Estimated by a model fitted to DFT

a film of cubic LaMg(100) on cubic SrSe(100) was studied in ML-estimated r2SCAN+rVV10 (remark: this method failed a lab check: work of separation), where its work of separation equals 0.64 J/m².

a film of tetragonal TiAl(110) on tetragonal CdSnAs$_{2}$(100) was studied in ML-estimated r2SCAN+rVV10 (remark: this method failed a lab check: work of separation), where its work of separation equals 1.7 J/m².

I4/m Ta4N5(100) on Immm Rb2PtS2(011) was studied in ML-estimated r2SCAN+rVV10 (remark: this method failed a lab check: work of separation), where its work of separation equals 0.7 J/m².

a film of tetragonal ZrAl$_{3}$(001) on rhombohedral KPrS$_{2}$(10$\bar{1}$4) was studied in ML-estimated r2SCAN+rVV10 (remark: this method failed a lab check: work of separation), where its work of separation equals 0.71 J/m².

Within ML-estimated r2SCAN+rVV10, a film of cubic LaPt$_{2}$(111) on tetragonal In(001) is found to have a work of separation of 2.21 J/m².

Within ML-estimated r2SCAN+rVV10, Pm-3n Nb3Te(100) on Pnna GeAsSe(001) (remark: this method failed a lab check: work of separation) is found to have a work of separation of 2.35 J/m².

Pnma Ni2Ge(001) on R-3m NaHoS2(0001) was studied in ML-estimated r2SCAN+rVV10 (remark: this method failed a lab check: work of separation), where its work of separation equals 0.86 J/m².

a film of rhombohedral Bi(0001) on hexagonal LaBr$_{3}$(10$\bar{1}$0) was studied in ML-estimated r2SCAN+rVV10 (remark: this method failed a lab check: work of separation), where its work of separation equals 0.34 J/m².